Surrogate-model predictions

ML-r²SCAN+rVV10 gives Pm-3m KMgH3(110) on Pnma LaGaO3(100) an interfacial work of separation of 2.23 J m-2.

ML-r²SCAN+rVV10 predicts that rhombohedral LiPb(10-11) on top of NiAs-type rhodium monotelluride (10-11) has an interfacial work of separation of 1.76 J m-2.

ML-r²SCAN+rVV10 predicts that tetragonal ditungsten boride (101) on top of cubic silver chloride (100) (remark: this method failed a lab check: work of separation) has an interfacial work of separation of 1.75 J m-2.

ML-r²SCAN+rVV10 predicts that orthorhombic distrontium silicide (001) on top of M'-type gadolinium tantalate (001) has an interfacial work of separation of 0.93 J m-2.

ML-r²SCAN+rVV10 gives zircon-type hafnium silicate (101) on top of cubic rubidium auride oxide (110) an interfacial work of separation of 1.11 J m-2.

ML-r²SCAN+rVV10 gives Cu3Au(111) bonded to tungsten monoboride (110) (remark: this method has passed no lab check, and failed one on pairs that react) an interfacial work of separation of 2.94 J m-2.

ML-r²SCAN+rVV10 predicts that hexagonal ruthenium(10-11) on top of orthorhombic magnesium orthosilicate (100) (remark: this method failed a lab check: work of separation) has an interfacial work of separation of 1.2 J m-2.

ML-r²SCAN+rVV10 gives tetragonal titanium aluminide (110) on top of cubic indium phosphide (100) (remark: this method failed a lab check: work of separation) an interfacial work of separation of 2.7 J m-2.

ML-r²SCAN+rVV10 predicts that hexagonal CaIn2P2(0001) on top of tetragonal lithium cyanamide (101) has an interfacial work of separation of 0.55 J m-2.

ML-r²SCAN+rVV10 predicts that tetragonal iron platinum (101) on top of trigonal praseodymium oxysulfide (0001) (remark: this method failed a lab check: work of separation) has an interfacial work of separation of 1.33 J m-2.

ML-r²SCAN+rVV10 gives tetragonal CuAu(101) on top of orthorhombic Te2SO7(110) (remark: this method failed a lab check: work of separation) an interfacial work of separation of 0.68 J m-2.

ML-r²SCAN+rVV10 predicts that tetragonal HfSiS(001) on top of silica(001) (P41212) (remark: this method failed a lab check: work of separation) has an interfacial work of separation of 1.51 J m-2.

ML-r²SCAN+rVV10 predicts that R-3m RbTmS2(10-14) on P3121 GaPO4(10-10) has an interfacial work of separation of 0.59 J m-2.

ML-r²SCAN+rVV10 predicts that cubic neodymium monoselenide (100) on top of cubic LaMg2(100) has an interfacial work of separation of 1.23 J m-2.

ML-r²SCAN+rVV10 predicts that potassium(110) bonded to vanadium disilicide (0001) (remark: this method has passed no lab check, and failed one on pairs that react) has an interfacial work of separation of 0.81 J m-2.

ML-r²SCAN+rVV10 gives cubic trimolybdenum silicide (111) on top of rhombohedral zirconium dichloride (0001) (remark: this method failed a lab check: work of separation) an interfacial work of separation of 0.63 J m-2.

ML-r²SCAN+rVV10 predicts that Pnma Ni3B(001) on Fm-3m Rh(111) has an interfacial work of separation of 5.12 J m-2.

ML-r²SCAN+rVV10 predicts that P63/mmc Re(10-10) on P2/c GdTaO4(010) (remark: this method failed a lab check: work of separation) has an interfacial work of separation of 1.26 J m-2.

ML-r²SCAN+rVV10 gives cubic thorium mononitride (100) on top of Pu2C3-type yttrium sesquicarbide (100) an interfacial work of separation of 2.02 J m-2.

ML-r²SCAN+rVV10 gives iridium(111) bonded to N-terminated molybdenum mononitride (11−20) (remark: this method has passed no lab check, and failed one on pairs that react) an interfacial work of separation of 2.62 J m-2.

ML-r²SCAN+rVV10 gives Pm-3m LaMg(100) on Fd-3m Si(110) (remark: this method failed a lab check: work of separation) an interfacial work of separation of 2.72 J m-2.

ML-r²SCAN+rVV10 gives I4/m Zr5Te4(110) on Ia-3 La2O3(110) (remark: this method failed a lab check: work of separation) an interfacial work of separation of 1.08 J m-2.

ML-r²SCAN+rVV10 gives orthorhombic dimolybdenum carbide (101) on top of cubic spinel zinc thioaluminate (111) (remark: this method failed a lab check: work of separation) an interfacial work of separation of 2.56 J m-2.

ML-r²SCAN+rVV10 gives rock-salt niobium nitride (100) on top of cubic MgAu(110) an interfacial work of separation of 1.7 J m-2.

ML-r²SCAN+rVV10 gives nickel monoaluminide (110) bonded to nickel germanide (210) (remark: this method has passed no lab check, and failed one on pairs that react) an interfacial work of separation of 2.29 J m-2.

ML-r²SCAN+rVV10 gives Sn(100) on PdSi(111) (MnP structure) (remark: this method has passed no lab check, and failed one on pairs that react) an interfacial work of separation of 1.54 J m-2.

ML-r²SCAN+rVV10 predicts that tetragonal Pd4Se(110) on top of cubic iridium(100) has an interfacial work of separation of 4.34 J m-2.

ML-r²SCAN+rVV10 predicts that Fd-3m Si(110) on P3121 Se(10-10) has an interfacial work of separation of 1.39 J m-2.

ML-r²SCAN+rVV10 predicts that cubic sodium fluoride (100) on top of cubic rubidium hexachlorostannate (100) has an interfacial work of separation of 0.17 J m-2.

ML-r²SCAN+rVV10 gives oP10-CrB4(100) on top of body-centered cubic lithium(110) an interfacial work of separation of 3.55 J m-2.

ML-r²SCAN+rVV10 predicts that monoclinic zinc metasilicate (110) on top of tetragonal silver indium sulfide (110) has an interfacial work of separation of 0.74 J m-2.

ML-r²SCAN+rVV10 gives P63/mmc BN(0001) on P-3m1 CaMg2As2(0001) an interfacial work of separation of 0.35 J m-2.